Surrogate-model predictions

[ML-estimated r²SCAN+rVV10] Ir(001) on Si-ended Mo3Si(110) (A15 structure) (remark: this method has passed no lab check, and failed one on pairs that react): interface separation energy = 5.15 J/m²
[ML-estimated r²SCAN+rVV10] La(111) on top of VC(110) (remark: this method has passed no lab check, and failed one on pairs that react): interface separation energy = 3.84 J/m²
[ML-estimated r²SCAN+rVV10] cubic PtIn2(111) with an orthorhombic Ru4Si3(001) overlayer: work of separation per unit area = 2.55 J/m²
[ML-estimated r²SCAN+rVV10] cubic Cs2ZrCl6(111) with an orthorhombic IrSi(010) overlayer (remark: this method failed a lab check: work of separation): work of separation per unit area = 0.37 J/m²
[ML-estimated r²SCAN+rVV10] Pb(001) on Ti2N(101) (anti-rutile structure) (remark: this method has passed no lab check, and failed one on pairs that react): interface separation energy = 1.83 J/m²
[ML-estimated r²SCAN+rVV10] cubic LaRu2(110) with a tetragonal TaNi2(112) overlayer: work of separation per unit area = 4.14 J/m²
[ML-estimated r²SCAN+rVV10] tetragonal BaNb4O6(100) with a tetragonal YSi2(001) overlayer: work of separation per unit area = 2.16 J/m²
[ML-estimated r²SCAN+rVV10] hexagonal Ti2InN(0001) with a cubic LaB6(111) overlayer: work of separation per unit area = 3.75 J/m²